- Hf-Al-Ta-O glass (cation ratio Hf:Al:Ta = 46:31:23): ML-r²SCAN+rVV10 (remark: a learned potential made the glass) Young modulus 138 GPa
- Ru2B3 on GaSb(001): ML-r²SCAN interfacial energy 1.12 J m-2
- La₉N₇ (0 0 1) surface in P-1: ML-r²SCAN work function φ 2.66 eV
- Ca4SnO6 in R-3c, (01-12) surface: ML-r²SCAN ionization potential (IP) 4.10 eV